Values estimated by a neural network (not first-principles results):

ML-r2SCAN+rVV10 predicts that a TiN(001)/LiCl(001) stack (remark: this method failed a lab check) has a metal–substrate work of adhesion W_a (not exceeding 2σ_metal) of 0.346 J/m2.
ML-r2SCAN+rVV10 predicts that a W(110)/diamond-type C(111) stack (remark: this method failed a lab check) has a metal–substrate work of adhesion W_a (not exceeding 2σ_metal) of 2.77 J/m2.
ML-r2SCAN+rVV10 gives a Fe(110)/MgO(110) stack (remark: this method failed a lab check) a metal–substrate work of adhesion W_a (not exceeding 2σ_metal) of 2.25 J/m2.
ML-r2SCAN+rVV10 gives a Cr(110)/MoB₂(101̄4) stack (remark: this method failed a lab check) a metal–substrate work of adhesion W_a (not exceeding 2σ_metal) of 4.21 J/m2.